# Predictions of a model fitted to DFT for real and hypothetical materials

We ran ML-r2SCANh on BeMg3Si3As6Te in R3 and found that its E_form is -0.42 eV/atom.